ML-r2SCAN meta-GGA predicts that HfTh2TaN4 (space group P2/m) has a R at λ = 450 nm of 53.0 %.
ML-r2SCAN meta-GGA predicts that La2Rh3IrMn4 (space group P-4m2) has a R at λ = 450 nm of 51.9 %.
ML-r2SCAN meta-GGA predicts that Zr4TeZn (space group I422) has a R at λ = 450 nm of 49.8 %.
ML-r2SCAN meta-GGA predicts that Ca4GeN (space group I4_1/amd) has a R at λ = 450 nm of 33.3 %.
ML-r2SCAN meta-GGA gives CaMg5Ir2 (space group Pmmn) a R at λ = 450 nm of 56.0 %.
ML-r2SCAN meta-GGA gives Ba2Y2Si2O (space group I4/mmm) a R at λ = 450 nm of 36.6 %.
ML-r2SCAN meta-GGA gives Ca3LaY8Cu2Pd6 (space group P-1) a R at λ = 450 nm of 41.9 %.
ML-r2SCAN meta-GGA predicts that RhNiZn (space group Pm) has a R at λ = 450 nm of 59.2 %.
ML-r2SCAN meta-GGA gives Y8Au2Hf (space group Imm2) a R at λ = 450 nm of 51.4 %.
ML-r2SCAN meta-GGA predicts that CaMg5Al2 (space group Immm) has a R at λ = 450 nm of 74.1 %.
ML-r2SCAN meta-GGA predicts that Ba2Ni2Ti (space group Immm) has a R at λ = 450 nm of 52.0 %.
ML-r2SCAN meta-GGA gives In28Co7Ni14PdAu2 (space group P-3m1) a R at λ = 450 nm of 48.7 %.